SrCu5P3 (Cmcm); ML-r²SCAN; bulk modulus B$_0$ 108 GPa
Na$_2$Cr$_2$TiS$_6$ (P$\bar{1}$); ML-r²SCAN; effective mass (holes) 1.4 m₀
RbPbBr3 (Cmcm); ML-HSEsol (remark: without LO-TO splitting); top zone-centre optical mode 140 cm^-1
zinc(II) carbonate (R$\bar{3}$c), interstitial Li atom; ML-r2SCAN with HSE06 band edges (remark: further charges may be stable); donor level (+/0) above E$_v$ 4.6 eV